Estimates, from a fitted model

For each compound: ML-estimated shear modulus G [GPa]; ML-estimated average volume per atom [Å³]
Tb2SrAl2S7 = 30 22.3
Cr2InC = 79 12.63
SrFe = 10 32.2
AlCMo [Cmcm] = 120 12.08
SbP = 28 23.9
ordered La2Se2.8S0.2 = 30 27.2
SrDy2Y2O7 = 73 14.38
FeZrNb = 51 17.09
Hf2GeC = 100 15.50
Lu3Si2 = 62 22.0
Ba2GeO4 = 34 17.03
ZnY0.92Mn0.08 = 36 22.4
RbYF4 [I41/a] = 21 16.91
Fe0.77Mn0.23Pt = 90 13.98
Dy1.8Gd0.2SrCo2O7 = 80 11.64
Ni0.289Co0.15Fe2.558O4 = 65 10.28
Co2Mo4C = 110 12.59
CdNi2F6 = 37 12.07
Sr2As = 24 32.4
OSb2 = 25 22.1
Al2.29Ga0.71Ni2 = 80 13.66
Zr0.7Sc0.3CoGa = 64 15.78
Mn0.98Mg0.01Ca0.0094Sr0.0006CO3 = 48 10.35
Fe2.68Tb0.15O4 [Fd-3m] = 68 10.51